ML-r2SCAN+rVV10 gives ThGe(100) [Fm-3m] grown on Bi2Te3(0001) [R-3m] (remark: this method failed a lab check) a work of separation W_sep of 0.67 J/m².
ML-r2SCAN+rVV10 predicts that W(110) on MgAl2O4(001) (spinel structure) (remark: this method failed a lab check) has a work of separation W_sep of 0.97 J/m².
ML-r2SCAN gives C6Ca2N6O6Sn (space group R-3) a conduction-band effective mass of 4.2 mₑ.
ML-r2SCAN with HSE06 band edges gives I on O's site in BaSn(PO4)2 (space group C2/m) (in the growth that favours it most) (remark: further charges may be stable) a defect formation energy E^f for a mid-gap Fermi level of 1.97 eV.